Fm-3m PbS(100) with a Fm-3m HfN(100) overlayer; ML-r2SCAN+rVV10 with HSE06 band edges (remark: this method failed a lab check); Schottky barrier height for holes: 0.95 eV
I-4 ZnIn2Se4(100) with a Pnma IrSi(011) overlayer; ML-r2SCAN+rVV10 with HSE06 band edges (remark: this method failed a lab check); Schottky barrier height for holes: 1.12 eV
Fd-3m C(111) with a P6_3/mmc Hf(0001) overlayer; ML-r2SCAN+rVV10 with HSE06 band edges (remark: this method failed a lab check); Schottky barrier height for holes: 1.16 eV
Fm-3m MnS(100) with a Pm-3m CoAl(110) overlayer; ML-r2SCAN+rVV10 with HSE06 band edges (remark: this method failed a lab check); Schottky barrier height for holes: 1.58 eV
Fm-3m LuS(100) on P-4m2 Ga2AsP(001) [zincblende (100)]; ML-r2SCAN+rVV10 with HSE06 band edges (remark: this method failed a lab check); Schottky barrier height for holes: 0.81 eV
F-43m SiGe(110) with an Im-3m Nb(100) overlayer; ML-r2SCAN+rVV10 with HSE06 band edges (remark: this method failed a lab check); Schottky barrier height for holes: 0.20 eV
Pm-3m UO3(110) with a P6_3/mmc Zr(10-11) overlayer; ML-r2SCAN+rVV10 with HSE06 band edges (remark: this method failed a lab check); Schottky barrier height for holes: 2.22 eV
P6_3mc AlN(10-10) with an I4_1/amd Mo2N(001) overlayer, lattice match 2; ML-r2SCAN+rVV10 with HSE06 band edges (remark: this method failed a lab check); Schottky barrier height for holes: 2.98 eV
Fm-3m TaC(100) on P63/mmc K3P(10-10); ML-r2SCAN+rVV10 with HSE06 band edges (remark: this method failed a lab check); Schottky barrier height for holes: 0.51 eV
Fd-3m Gd2Ti2O7(100) with a P-3m1 PtSe2(0001) overlayer; ML-r2SCAN+rVV10 with HSE06 band edges (remark: this method failed a lab check; 4f levels left out); Schottky barrier height for holes: 2.31 eV
R3m InSe(0001) with a Pm-3m SrHg(111) overlayer; ML-r2SCAN+rVV10 with HSE06 band edges (remark: this method failed a lab check); Schottky barrier height for holes: 0.92 eV
Fd-3m YPt2(111) on P-43m Cu3NbS4(110); ML-r2SCAN+rVV10 with HSE06 band edges (remark: this method failed a lab check); Schottky barrier height for holes: 1.78 eV
Fm-3m Th(111) on R-3m KDyS2(0001); ML-r2SCAN+rVV10 with HSE06 band edges (remark: this method failed a lab check; 4f levels left out); Schottky barrier height for holes: 0.39 eV
P-3m1 BaMg2Sb2(10-11) with a Pm-3m TiRu(100) overlayer; ML-r2SCAN+rVV10 with HSE06 band edges (remark: this method failed a lab check); Schottky barrier height for holes: 0.86 eV
C2/c Y2SiO5(10-1) with a P6_3/mmc Zr(0001) overlayer; ML-r2SCAN+rVV10 with HSE06 band edges (remark: this method failed a lab check); Schottky barrier height for holes: 5.13 eV
P2_1/m ZrSe3(001) with an Im-3m Fe(110) overlayer; ML-r2SCAN+rVV10 with HSE06 band edges (remark: this method failed a lab check); Schottky barrier height for holes: 0.86 eV
I4/mmm Ba2ZnN2(001) with a Fm-3m Rh(111) overlayer; ML-r2SCAN+rVV10 with HSE06 band edges (remark: this method failed a lab check); Schottky barrier height for holes: 0.22 eV
Fm-3m MgO(100) with a Fd-3m SrPd2(110) overlayer, lattice match 2; ML-r2SCAN+rVV10 with HSE06 band edges (remark: this method failed a lab check); Schottky barrier height for holes: 3.61 eV
Fd-3m MgIn2S4(100) with a C2/m Ni3Sn4(20-1) overlayer; ML-r2SCAN+rVV10 with HSE06 band edges (remark: this method failed a lab check); Schottky barrier height for holes: 2.27 eV
R-3m GaGeTe(0001) with a Pmmn Cu3Ge(001) overlayer; ML-r2SCAN+rVV10 with HSE06 band edges (remark: this method failed a lab check); Schottky barrier height for holes: 0.44 eV
Pnma ThS2(001) with a Cmcm Pd3S(001) overlayer; ML-r2SCAN+rVV10 with HSE06 band edges (remark: this method failed a lab check); Schottky barrier height for holes: 1.06 eV
Fm-3m NiO(100) with a P6_3/mmc Zr(0001) overlayer; ML-r2SCAN+rVV10 with HSE06 band edges (remark: this method failed a lab check); Schottky barrier height for holes: 2.46 eV
Pm-3m Ca3PN(110) with a Fm-3m Ca(100) overlayer; ML-r2SCAN+rVV10 with HSE06 band edges (remark: this method failed a lab check); Schottky barrier height for holes: 1.02 eV
Pmc2_1 InGaN2(010) [wurtzite (10-10)] with a R-3c Zr3O(10-11) overlayer; ML-r2SCAN+rVV10 with HSE06 band edges (remark: this method failed a lab check); Schottky barrier height for holes: 1.72 eV